# Neural-network predictions for possibly hypothetical materials

At the ML-r2SCAN+rVV10 level, La–Y–Al–O–N glass (24 at.% La, 14.5 at.% Y, 6.8 at.% Al, 28.5 at.% O and 26.3 at.% N) (remark: a learned potential made the glass) shows a density of 5.53 g/cm³. According to ML-r2SCAN with HSE06's shift, GeSiTeSe glass (atomic ratio Ge:Si:Te:Se = 34:23:34:9) (remark: a learned potential made the glass; this method failed a lab check) has a predicted Tauc gap of 0.71 eV. At the ML-DFT-r2SCAN level, Tl$_3$Ta$_3$K$_2$O$_{11}$ (I4/mmm, #139) shows a shear modulus of 73 GPa. At the ML-DFT-r2SCAN level, Al$_3$CuPdNiY$_3$ (P$\bar{6}$, #174) shows a bulk modulus of 95 GPa. At the ML-DFT-r2SCAN level, PtNi$_2$Si (I4/mcm, #140) shows a plasma frequency of 2.19 eV. According to ML-r2SCAN, from the Fermi surface, KMo2O4 (Pbcm) has a mean plasma frequency of 1.24 eV. At the ML-r2SCAN+rVV10 level, 1L-PdS$_2$ supported on iron(100) shows a unrelaxed work of separation of 4.24 J/m². According to an ML model of a learned potential, Si–Ti–O glass (29.3 at.% Si, 4 at.% Ti and 66.7 at.% O) has a density of 2.24 g/cm³. According to ML-DFT-r2SCAN, Ti2AgN (P-3m1) has an energy of formation of -1.05 eV/atom. At the ML-r2SCAN+rVV10 with HSE06 band edges level, potassium chloride (110)/zinc orthostannate (101) [spinel (111)] shows a valence offset (film less substrate) of -1.19 eV. At the ML-r2SCAN+rVV10 level, Cd$_2$BaSb$_2$ (Pnma, #62) (temperature: 300) shows a mean lattice thermal conductivity with one isotope of each element at 300 K by the Boltzmann equation in r2SCAN of 0.69 W/(m K). At the ML-DFT-r2SCAN level, dilute-limit Ge incorporation in face-centered cubic Pt shows a heat of solution from its element of -0.72 eV.